Output of a DFT surrogate for materials that may not exist

Crystal, Symmetry, Case, Method, Remark, Result
Hf5Sc5Zn10Ni2, "Cc, #9", -, ML-r²SCAN, -, resistivity times mean free path along worst axis 43 ×10⁻¹⁶ Ω m²
Dy2Fe2Si2C, "C2/m, #12", -, ML-r²SCAN, -, resistivity times mean free path 49 ×10⁻¹⁶ Ω m²
KCuS2, "C2/c, #15", -, ML-r2SCAN+rVV10, -, highest longitudinal phonon frequency at gamma 404 cm-1
La2V2O7, Imma, -, ML-r2SCAN shifted to the HSE06 gap, -, refractive index at 589 nm 2.5
K5CaGa2Sb5, "C2/c, #15", evaluated at temperature T = 300 K, ML-r²SCAN, -, tunnelling percent of conductivity 21
C6H5ON2Cl, "P2_1/c, #14", -, ML-r2SCAN+rVV10, -, cohesive energy 4.9 eV/atom
La(111) on YF3(001) (β-YF3 structure), -, -, ML-r2SCAN+rVV10, -, spacing 2.1 Å
BaMg3TiN4, "Cm, #8", substitutional Li on the Mg site, ML-HSE, further charges may be stable, transition level below conduction band (0/-1) 2.7 eV